Sc2Nb3N4 (scandium niobium nitride) [P-3m1, #164] by ML-DFT (r2SCAN) => vibrational free energy (50 K) 66.2 meV/atom
NaMnSi2O6 [C2/c] by ML-r2SCAN+U => vibrational free energy (50 K) 87.9 meV/atom